So the ML-estimated band gap of orthorhombic Cs2 Li1 Se4 V1 (space group Fddd, no. 70) is 1.80 electronvolts.
So the ML-estimated band gap of Sr0.89Yb0.075Er0.015F2.11 is 9.18 electronvolts.
So the ML-estimated band gap of Ba2Ca(FeO3)2 is 1.56 electronvolts.
So the ML-estimated band gap of Al3 In2 Se3 Te6 Tl3 is 1.32 electronvolts.
So the ML-estimated band gap of Cs₀.₉₉K₀.₀₁Sm₂CuSe₄ is 1.84 electronvolts.
So the ML-estimated band gap of TaSnH6C2Cl5 is 3.03 electronvolts.
So the ML-estimated band gap of Ca0.04Eu0.96Zn2Sb2 is 0.79 electronvolts.
So the ML-estimated band gap of ZnSn0.2Si0.8As2 is 1.78 electronvolts.
So the ML-estimated band gap of NaZn₀.₉₇Mg₀.₀₃C₃N₃ is 5.93 electronvolts.
So the ML-estimated band gap of Rb2Ba3(P2Se7)2 (space group P212121) is 3.93 electronvolts.
So the ML-estimated band gap of ordered ZnP₁.₅Sb₀.₅ is 1.55 electronvolts.
So the ML-estimated band gap of Al1 Ca3 Sb3 is 0.79 electronvolts.